Compound	Functional	Remark	Static k value
amorphous Zr54Mg29Si17 oxide	ML-r²SCAN	a learned potential made the glass	16.3
amorphous (HfO2)0.771(Lu2O3)0.067(ZrO2)0.112(Al2O3)0.05	ML-r²SCAN	a learned potential made the glass	18.3
amorphous La5Si16Te36Se43	ML-r²SCAN	a learned potential made the glass	13.7
amorphous (TiO2)0.857(Na2O)0.143	ML-r²SCAN	a learned potential made the glass	24.0
amorphous Si58N42 (at.%, mass density 2.563 g cm⁻³)	ML-r²SCAN	a learned potential made the glass	11.3
amorphous Zr34Si26Hf23Ba17 oxynitride with 43% N	ML-r²SCAN	a learned potential made the glass	17.8
amorphous Ta41Te4Se55	ML-r²SCAN	a learned potential made the glass	17.8
amorphous P68N6H26 (mass density 2.025 g cm⁻³)	ML-r²SCAN	a learned potential made the glass	11.1